Estimates for ideal, clean interfaces

| crystal | theory | remark | work of separation [J m⁻²] |
|---|---|---|---|
| Pm-3m YbHg(111) on P6/mmm AlB2(0001) | estimated r2SCAN+rVV10 | - | 2.5 |
| CuAu(101)/MnP-structured PtSi(011) | estimated r2SCAN+rVV10 | this method has passed no lab check, and failed one on pairs that react | 2.3 |
| Ni$_{2}$Si(100) (Pnma)/PdSi(011) (Pnma) | estimated r2SCAN+rVV10 | - | 3.2 |
| GaAs(100) (F-43m)/Bi$_{2}$TeO$_{5}$(100) (Aem2) | estimated r2SCAN+rVV10 | - | 0.7 |
| P6/mmm BaAg5(11-21) on Fm-3m HfC(100) | estimated r2SCAN+rVV10 | - | 1.5 |
| Ni$_{3}$S$_{2}$(01-12) (R32)/TbAs(100) (Fm-3m) | estimated r2SCAN+rVV10 | - | 1.8 |
| Nb$_{3}$Pt(100) (Pm-3n)/BaMg$_{2}$P$_{2}$(0001) (P-3m1) | estimated r2SCAN+rVV10 | this method failed a lab check: work of separation | 2.3 |
| Pnma Ni2Si(001) on P3121 GeO2(10-11) | estimated r2SCAN+rVV10 | this method failed a lab check: work of separation | 2 |
| Fm-3m Ca(111) on Fm-3m Pt(110) | estimated r2SCAN+rVV10 | - | 4.2 |
| MoP(0001) (P-6m2)/MoS$_{2}$(0001) (R3m) | estimated r2SCAN+rVV10 | this method failed a lab check: work of separation | 2.4 |
| YF$_{3}$(101) (Pnma)/Ag$_{2}$BaGeS$_{4}$(100) (I-42m) | estimated r2SCAN+rVV10 | - | 0.6 |
| KAlF$_{4}$(001) (P4/mbm)/Ba$_{3}$SiO$_{5}$(001) (I4/mcm) | estimated r2SCAN+rVV10 | - | 0.9 |